| Compound | Functional | Remark | Estimated electronic gap counting tail states [eV] |
|---|---|---|---|
| amorphous Al65Ta35 oxynitride with 18% N | ML-r2SCAN | a learned potential made the glass | 3.02 |